orthorhombic Al3Au2IrTa2Hf (Amm2) | ML-r2SCAN | volume-normalized absorption cross section of a small nanosphere in water (400–700 nm) 13.1 μm²/μm³
hexagonal PtMnMgLa (P6_3/mmc) | ML-r2SCAN+rVV10 | volume-normalized absorption cross section of a small nanosphere in water (400–700 nm) 21.6 μm²/μm³
Ca4Y6In5Sn5 (C2/m) | ML-r2SCAN+rVV10 | volume-normalized absorption cross section of a small nanosphere in water (400–700 nm) 16.3 μm²/μm³
cubic PtTa3 (Pm-3n) | ML-r2SCAN | volume-normalized absorption cross section of a small nanosphere in water (400–700 nm) 9.8 μm²/μm³
Zr5Ni4As4 (I4/m) | ML-r2SCAN | volume-normalized absorption cross section of a small nanosphere in water (400–700 nm) 13.9 μm²/μm³
monoclinic Sr2AuGeMn2 (Pm) | ML-r2SCAN | volume-normalized absorption cross section of a small nanosphere in water (400–700 nm) 18.2 μm²/μm³
tetragonal PdRu2Mo (I4/mmm) | ML-r2SCAN | volume-normalized absorption cross section of a small nanosphere in water (400–700 nm) 6.14 μm²/μm³
tetragonal Al5CuTi2 (P4/mmm) | ML-r2SCAN | volume-normalized absorption cross section of a small nanosphere in water (400–700 nm) 12.8 μm²/μm³
orthorhombic Bi5Pd2La5 (Cmmm) | ML-r2SCAN+rVV10 | volume-normalized absorption cross section of a small nanosphere in water (400–700 nm) 13.2 μm²/μm³
cubic TiMoWHf (F-43m) | ML-r2SCAN | volume-normalized absorption cross section of a small nanosphere in water (400–700 nm) 13.4 μm²/μm³
rhombohedral CaNi3Co (R3m) | ML-r2SCAN | volume-normalized absorption cross section of a small nanosphere in water (400–700 nm) 18.5 μm²/μm³
ZnGa4Ag3Rh (R3m) | ML-r2SCAN | volume-normalized absorption cross section of a small nanosphere in water (400–700 nm) 15.0 μm²/μm³
cubic Rh5PtTe8 (F-43m) | ML-r2SCAN | volume-normalized absorption cross section of a small nanosphere in water (400–700 nm) 16.3 μm²/μm³
tetragonal AgRhYGe2 (I-4m2) | ML-r2SCAN | volume-normalized absorption cross section of a small nanosphere in water (400–700 nm) 20.0 μm²/μm³
tetragonal NaFe2MnC (P4/mmm) | ML-r2SCAN | volume-normalized absorption cross section of a small nanosphere in water (400–700 nm) 17.3 μm²/μm³
tetragonal Pt2YSi2 (P4/nmm) | ML-r2SCAN | volume-normalized absorption cross section of a small nanosphere in water (400–700 nm) 20.0 μm²/μm³